Crystal & Symmetry & Theory & Result \\
\hline
Ba3Pd2Sb4 & C2/m, #12 & ML-r2SCAN+rVV10 & figure of merit ρ0λ 46 ×10⁻¹⁶ Ω m² \\
Co6GaGe & R3m, #160 & ML-r²SCAN & ε2 at 633 nm 21 \\
PrAlCo21Pt21Rh8 & C2/m & ML-r²SCAN & imaginary part of the interband dielectric function at 1.5 eV 38 \\
Pd3Na2S2 & R-3m, #166 & ML-r²SCAN & unscreened plasma energy of the conduction electrons 2.8 eV \\
Ca5MgTe4 & I-4m2, #119 & ML-r2SCAN+rVV10 & maximum Drude plasma frequency 1.9 eV \\
CeNiAs & P-6m2, #187 & ML-r²SCAN & ε2 at 633 nm 20 \\
Cs2BaSn2O6 & C2/c & ML-r²SCAN & K 43 GPa \\
BaSrPrNbO6 & P21 & ML-r2SCAN + SOC & valence-band spin-splitting energy 0.6 meV \\
Al0.75Ga0.25As0.3125Sb0.6875/GaSb on a (110) GaSb substrate & - & ML-HSE06 + SOC & predicted band gap Eg of Al0.75Ga0.25As0.3125Sb0.6875 1.3 eV \\
Ag4ZrSe4 & I-42m, #121 & ML-r2SCAN+rVV10 and r2SCAN & hole-polaron mass m_pol 1.5 m0 \\
VScSi & P4/nmm, #129 & ML-r²SCAN & elastic constant C33 253 GPa \\
NaAg7Sb8I24 & P2_12_12_1, #19 & ML-r2SCAN+U+rVV10 & predicted change in band gap per unit volumetric strain 1.3 eV \\